| Crystal | Space group | Method | Double refraction for 589 nm light |
|---|---|---|---|
| C7H6AuO3N2 | Cc | ML-r2SCAN+rVV10 shifted to the HSE06 gap | 0.34 |